Predictions of a model fitted to DFT for real and hypothetical materials (not calculations):

formula & method & Schottky barrier Φn [eV] \\
\hline
Ni(001) on PbWO4(101) & ML-r²SCAN+rVV10 with HSE06 band edges & 1.9 \\